Pb₃K₂Br₈ [C2/m, monoclinic] by ML-r2SCAN+rVV10 → effective mass of electrons 0.66 mₑ
ZrMo₂/zinc oxide (0001̄) Schottky contact by ML-r2SCAN with HSE06 band edges (remark: this method failed a lab check) → barrier height ΦBn 0.14 eV
RbLaAg2Sb2 [Pna21] by ML-r2SCAN and r2SCAN+rVV10 → ε_inf 13.0
cubic ErMg(110)/rhombohedral molybdenum disulfide (0001) by ML-r2SCAN+rVV10 (remark: this method failed a lab check) → ideal work of separation 1.42 J/m²